# Estimates from a network trained on simulations for known or invented materials

At the ML-r2SCAN with HSE06 band edges level, the interface between ScB12 and BP(001) (remark: this method failed a lab check) shows an n-type barrier height of 0.95 eV.
At the ML-r2SCAN with HSE06 band edges level, the interface between TaCr2 and CdS(000-1) (remark: this method failed a lab check) shows an n-type barrier height of 0.42 eV.
According to ML-r2SCAN with HSE06 band edges, the interface between CrB and GaAs(110) (remark: this method failed a lab check) has an n-type barrier height of 0.41 eV.
According to ML-r2SCAN with HSE06 band edges, TiSi2 on GaN(10-10) (remark: this method failed a lab check) has an n-type barrier height of 0.59 eV.
According to ML-r2SCAN with HSE06 band edges, the interface between LaC2 and c-BN(110) (remark: this method failed a lab check) has an n-type barrier height of 1.99 eV.
At the ML-r2SCAN with HSE06 band edges level, the interface between V3Sb and AlN(0001) (remark: this method failed a lab check) shows an n-type barrier height of 2.23 eV.
According to ML-r2SCAN with HSE06 band edges, Ni2In3 on c-BN(001) (remark: this method failed a lab check) has an n-type barrier height of 3.18 eV.
At the ML-r2SCAN with HSE06 band edges level, SrGe on AlN(0001) (remark: this method failed a lab check) shows an n-type barrier height of 1.40 eV.
At the ML-r2SCAN with HSE06 band edges level, the interface between V2C and InGaP2(110) (remark: this method failed a lab check) shows an n-type barrier height of 0.73 eV.
At the ML-r2SCAN with HSE06 band edges level, NbIr on 4H-SiC(0001) (remark: this method failed a lab check) shows an n-type barrier height of 1.14 eV.
According to ML-r2SCAN with HSE06 band edges, Mo2N on 4H-SiC(000-1) (remark: this method failed a lab check) has an n-type barrier height of 1.54 eV.
At the ML-r2SCAN with HSE06 band edges level, the interface between EuSi2 and Si(111) (remark: this method failed a lab check) shows an n-type barrier height of 0.54 eV.